Machine-learning estimates, not calculations

Ni(111) on InTaO4(010) (wolframite structure) was studied in ML-estimated r²SCAN+rVV10 (remark: this method failed a lab check: a work of adhesion's change between two substrates), where its work of separation equals 1.75 J/m².

Within ML-estimated r²SCAN+rVV10, the nickel(111) (Fm-3m)/calcium carbonate (0001) (R-3c) interface (remark: this method failed a lab check: work of separation) is found to have a work of separation of 0.84 J/m².

Im-3m Nb(100) on Fm-3m Ag(111) was studied in ML-estimated r²SCAN+rVV10, where its work of separation equals 2.65 J/m².

the cobalt monogermanide (110) (C2/m)/cadmium diphosphide (110) (Pna21) interface was studied in ML-estimated r²SCAN+rVV10 (remark: this method failed a lab check: work of separation), where its work of separation equals 1.61 J/m².

the silver(110) (Fm-3m)/tungsten diselenide (0001) (P63/mmc) interface was studied in ML-estimated r²SCAN+rVV10 (remark: this method failed a lab check: work of separation), where its work of separation equals 0.78 J/m².

Within ML-estimated r²SCAN+rVV10, Fd-3m Si(110) on P-43m Cu3TaS4(110) is found to have a work of separation of 1.12 J/m².

P63/mmc YCuO2(10-10) on P-3m1 TiS2(0001) was studied in ML-estimated r²SCAN+rVV10, where its work of separation equals 0.6 J/m².

the yttrium dodecaboride (111) (Fm-3m)/silicon(100) (Fd-3m) interface was studied in ML-estimated r²SCAN+rVV10 (remark: this method failed a lab check: work of separation), where its work of separation equals 3.27 J/m².

Within ML-estimated r²SCAN+rVV10, the germanium telluride (11-20) (R3m)/Cu2CdSiTe4(110) (I-42m) interface is found to have a work of separation of 0.65 J/m².

the potassium fluoride (100) (Fm-3m)/hafnium triselenide (001) (P21/m) interface was studied in ML-estimated r²SCAN+rVV10, where its work of separation equals 0.24 J/m².

Within ML-estimated r²SCAN+rVV10, the dysprosium dihydride (111) (Fm-3m)/V3B4(001) (Immm) interface is found to have a work of separation of 2.73 J/m².

the TbMg(100) (Pm-3m)/Ca3AsN(100) (Pnma) interface was studied in ML-estimated r²SCAN+rVV10 (remark: this method failed a lab check: work of separation), where its work of separation equals 1.41 J/m².

Within ML-estimated r²SCAN+rVV10, Cmc21 WP2(111) on F-43m GaN(110) (remark: this method failed a lab check: work of separation) is found to have a work of separation of 2.01 J/m².

the HfIr3(100) (Pm-3m)/zinc germanium arsenide (100) (I-42d) interface was studied in ML-estimated r²SCAN+rVV10 (remark: this method failed a lab check: work of separation), where its work of separation equals 3.48 J/m².

P-3m1 Sc2C(0001) on Fm-3m Al(111) was studied in ML-estimated r²SCAN+rVV10, where its work of separation equals 2.67 J/m².

the silver(110) (Fm-3m)/thorium monophosphide (100) (Fm-3m) interface was studied in ML-estimated r²SCAN+rVV10, where its work of separation equals 1.83 J/m².

the interface between barium(110) and PtCoO2(11−20) (delafossite type) was studied in ML-estimated r²SCAN+rVV10 (remark: this method has passed no lab check, and failed one on pairs that react), where its work of separation equals 2.52 J/m².

Within ML-estimated r²SCAN+rVV10, the lanthanum monosulfide (100) (Fm-3m)/palladium monotelluride (10-10) (P63/mmc) interface is found to have a work of separation of 1.52 J/m².

Within ML-estimated r²SCAN+rVV10, Fm-3m Ni(100) on Im-3m V(100) is found to have a work of separation of 4.8 J/m².

Within ML-estimated r²SCAN+rVV10, the manganese arsenide (10-10) (P63/mmc)/zirconium pentatelluride (010) (Cmcm) interface is found to have a work of separation of 0.29 J/m².

Within ML-estimated r²SCAN+rVV10, the V3B4(110) (Immm)/calcium selenide (100) (Fm-3m) interface (remark: this method failed a lab check: work of separation) is found to have a work of separation of 1 J/m².

Within ML-estimated r²SCAN+rVV10, the platinum(110) (Fm-3m)/lithium sulfide (111) (Fm-3m) interface (remark: this method failed a lab check: work of separation) is found to have a work of separation of 1.48 J/m².

the potassium peroxide (010) (Cmce)/CdZnTe2(100) (P-4m2) [zincblende (110)] interface was studied in ML-estimated r²SCAN+rVV10, where its work of separation equals 0.32 J/m².

the dicobalt silicide (100) (Pnma)/terbium(0001) (P63/mmc) interface was studied in ML-estimated r²SCAN+rVV10, where its work of separation equals 4.37 J/m².

Within ML-estimated r²SCAN+rVV10, the nickel oxide (100) (Fm-3m)/MgRh2O4(100) (Fd-3m) interface is found to have a work of separation of 1.69 J/m².

Pm-3m TiRe(100) on Fm-3m TbAs(100) was studied in ML-estimated r²SCAN+rVV10, where its work of separation equals 2.95 J/m².

Within ML-estimated r²SCAN+rVV10, I4/mcm V5Si3(110) on I4/mcm Mo5Si3(100) is found to have a work of separation of 4.87 J/m².

Within ML-estimated r²SCAN+rVV10, I4/mcm Ta2Si(112) on P63/mmc Zr(0001) is found to have a work of separation of 4.31 J/m².

the Co2MnGe(110) (Fm-3m)/antimony selenide (100) (Pnma) interface was studied in ML-estimated r²SCAN+rVV10 (remark: this method failed a lab check: work of separation), where its work of separation equals 1.68 J/m².

Within ML-estimated r²SCAN+rVV10, the cobalt(111) (Fm-3m)/VTc(110) (Pm-3m) interface is found to have a work of separation of 4.98 J/m².

I4/mcm Cr5B3(112) on Fm-3m Ni(100) was studied in ML-estimated r²SCAN+rVV10, where its work of separation equals 4.71 J/m².

the Ru5Si3(010) (Pbam)/silver gallium sulfide (110) (I-42d) interface was studied in ML-estimated r²SCAN+rVV10 (remark: this method failed a lab check: work of separation), where its work of separation equals 2.07 J/m².